Approximate values: calculated results with some random noise added.

In the case of interstitial bromine at the interface of silicon grown on (001)-oriented Si₀.₇₅Ge₀.₂₅ (2D concentration of 1.66×10¹⁴ atoms per cm²) (remark: the alloy is an ordered stand-in), the interface segregation energy with respect to a bulk-like site in Si₀.₇₅Ge₀.₂₅ from approximate HSE06 is about 0.0 eV.
For the Be-on-Ga or Be-on-In substitutional defect at the interface of In₀.₂₅Ga₀.₇₅N on (0001) GaN (2D concentration of 0.95×10¹⁴ atoms per cm²), the interface segregation energy with respect to a bulk-like site in GaN expected from approximate r2SCAN is -0.20 eV.
For phosphorus substituted for nitrogen at the interface of Al₀.₂₅Ga₀.₇₅N grown on GaN(0001) (2D concentration of 0.71×10¹⁴ atoms per cm²), the interface segregation energy with respect to a bulk-like site in GaN expected from approximate r2SCAN is about 0.0 eV.
Note on Sc in place of Al or Ga at the interface of Al0.5Ga0.5As on GaAs(001) (1.56×10¹⁴ per cm²): interface segregation energy with respect to a bulk-like site in Al₀.₅Ga₀.₅As with approximate HSE06 is 0.1 eV.
The approximate HSE06 interface segregation energy with respect to a bulk-like site in InP for the Sc-on-Al or Sc-on-In substitutional defect at the interface of In₀.₅Al₀.₅As on (001) InP (2D concentration of 1.43×10¹⁴ atoms per cm²) is about -0.05 eV.
Density functional theory with approximate r2SCAN puts the interface segregation energy with respect to a bulk-like site in Si₀.₅Ge₀.₅ for As substituting for Ge or Si at the Si₀.₅Ge₀.₅/Si(001) heterointerface (2D concentration of 0.84×10¹⁴ atoms per cm²) (remark: the alloy is an ordered stand-in) at -0.01 eV.
Question: For As substituting for Ge or Si at the Si₀.₅Ge₀.₅/Si(110) heterointerface (2D concentration of 1.19×10¹⁴ atoms per cm²) (remark: the alloy is an ordered stand-in), what is the interface segregation energy with respect to a bulk-like site in Si₀.₅Ge₀.₅ in approximate r2SCAN? Answer: about 0.01 eV.
